Machine-learning estimates for real and hypothetical materials (not first-principles results):

formula & space group & system & theory & remark & ionisation energy [eV] \\
\hline
Cr$_{7}$Au$_{3}$O$_{12}$ & #189 & (11-21) surface plane & ML-r2SCAN & - & 4.75 \\
ScZnNaTe$_{3}$ & #63 & (010) surface plane & ML-r2SCAN & - & 3.81 \\
Pd$_{3}$K$_{2}$S$_{4}$ & #70 & (111) surface plane & ML-r2SCAN+rVV10 & - & 4.20 \\
Cr$_{4}$SrO$_{7}$ & #15 & (111) surface plane & ML-r2SCAN+rVV10 & - & 3.94 \\
Al$_{5}$Ba$_{6}$Ge$_{2}$AsO$_{15}$ & #164 & (0001) surface plane & ML-r2SCAN & - & 3.29 \\
NaSeBi & #62 & (100) surface plane & ML-r2SCAN+rVV10 & - & 3.72 \\
SrAc2S4 & I-42d & (102) surface & ML-r2SCAN & - & 4.95 \\
MgRb$_{4}$P$_{2}$ & #14 & (011) surface plane & ML-r2SCAN & - & 1.91 \\
Cd$_{4}$HgSe$_{5}$ & #160 & (01-18) surface plane & ML-r2SCAN & - & 5.84 \\
Re$_{3}$InO$_{12}$ & #161 & (02-21) surface plane & ML-r2SCAN & - & 8.51 \\
Ba$_{2}$SiO$_{4}$ & #139 & (001) surface plane & ML-r2SCAN+U & - & 2.91 \\
C$_{13}$H$_{13}$Br$_{3}$O$_{3}$ & #2 & (110) surface plane & ML-r2SCAN & - & 5.82 \\
CdZnI4 & P-43n & (110) surface & ML-r2SCAN & - & 6.61 \\
K2AgTaSe4 & Fddd & (001) surface & ML-r2SCAN & - & 4.97 \\
Nd$_{2}$As$_{4}$O$_{9}$ & #2 & (01-1) surface plane & ML-r2SCAN & 4f levels left out & 5.96 \\
Nb$_{3}$YO$_{9}$ & #11 & (101) surface plane & ML-r2SCAN & - & 7.27 \\
K2Te3 & Pnma & (011) surface & ML-r2SCAN & - & 4.00 \\
ScKRb$_{2}$H$_{6}$ & #225 & (210) surface plane & ML-r2SCAN & - & 4.31 \\
LiNaO & #62 & (100) surface plane & ML-r2SCAN & - & 2.81 \\
Ti$_{2}$Al$_{2}$BaO$_{8}$ & #147 & (0001) surface plane & ML-r2SCAN & - & 5.52 \\
BiHgPS & #31 & (010) surface plane & ML-r2SCAN & - & 5.13 \\
MgSiN$_{2}$ & #122 & (110) surface plane & ML-r2SCAN+U & - & 5.67 \\
PaLi$_{3}$Se$_{4}$ & #164 & (01-13) surface plane & ML-r2SCAN+rVV10 & - & 5.47 \\
SnMgLi$_{2}$Se$_{4}$ & #7 & (11-3) surface plane & ML-r2SCAN & - & 6.08 \\